Surrogate-model predictions

## 3C-SiC, Nb_C-O_Si complex
ML-predicted HSE06 results
binding energy of the complex formed via Nb_C(+1) + O_Si(+1) → Nb_C–O_Si(+2): 1.61 eV

## HfO2 in Pca21, Cr_i interstitial next to a F_i interstitial
ML-HSE06 results
remark: shallow levels aren't counted
ε(0/-1) referenced to the valence band edge: 4 eV